Within ML-r²SCAN with HSE06 band edges, IrTe₂/Si(111), with segregated In (remark: this method failed a lab check) is found to have an electron Schottky barrier of 0.62 eV.
monolayer SnSe2 on Ta(100) was studied in ML-r²SCAN+rVV10, where its unrelaxed work of separation W_sep equals 7.11 J m-2.
Within ML-r²SCAN+rVV10, amorphous Ga37Al36In16Sn11 oxide (remark: a learned potential made the glass) is found to have a Young's modulus of 129 GPa.
Within ML-DFT (r2SCAN), Br4 Fe1 Hf1 O15 Ra1 (space group P2₁) (remark: without LO-TO splitting) is found to have a maximum zone-center phonon frequency (no LO-TO splitting) of 895 cm⁻¹.
a (211)-oriented Al2 N4 O1 Th1 Ti1 surface (space group I4/mcm) was studied in ML-DFT (r2SCAN), where its IP equals 4.82 eV.
Se-As glass (30 at.% As, balance Se) was studied in ML-DFT (r2SCAN) (remark: a learned potential made the glass), where its ε(0) equals 10.3.
Within ML-RPBE, a (0001)-oriented Ce2 Zn17 surface (space group R3̄m) is found to have a ΔE_ads(OH) at the RPBE level of -1.16 eV.
Within ML-r²SCAN+rVV10 with HSE06 band edges, a Pm3̄m RuAl(100)/Fm3̄m Li₂O(111) Schottky contact (remark: this method failed a lab check) is found to have an electron Schottky barrier of 3.33 eV.
Within ML-r²SCAN+rVV10, an I4₁/a SrAu₂O₄(100)/P6₃/mmc Al₅C₃N(0001) junction (remark: this method failed a lab check) is found to have an ideal work of separation (W_sep) of 2.15 J m-2.
Within ML-DFT (r2SCAN), glassy Co₀.₇₉Fe₀.₀₅B₀.₁₆ (remark: a learned potential made the glass) is found to have an E_form of 0.05 eV atom⁻¹.
Ta₂C(011̄2) covered by Cu(111) was studied in ML-r²SCAN+rVV10 (remark: this method failed a lab check), where its separation work equals 3.42 J m-2.
Pm-3m SmRh(100) on P42/nmc ZrO2(001), fit 2 was studied in ML-r²SCAN+rVV10 with HSE06 band edges (remark: this method failed a lab check; 4f levels left out), where its electron Schottky barrier equals 0.99 eV.
Ag(111) on Ca-ended CaTiO3(010) (orthorhombic perovskite structure) was studied in ML-r²SCAN+rVV10 (remark: this method failed a lab check), where its separation work equals 0.73 J m-2.
Sr2Li2HfS5 (space group C2/m) was studied in ML-DFT (r2SCAN), where its average electron effective mass equals 0.53 m0.
Within ML-DFT (r2SCAN), a (102)-oriented Ag2 As2 Ba1 surface (space group P4/nmm) is found to have an E_vac − E_F of 3.80 eV.
Ca1 S8 Si2 Y2 (space group Cc) was studied in ML-DFT (r2SCAN) (remark: without LO-TO splitting), where its maximum zone-center phonon frequency (no LO-TO splitting) equals 572 cm⁻¹.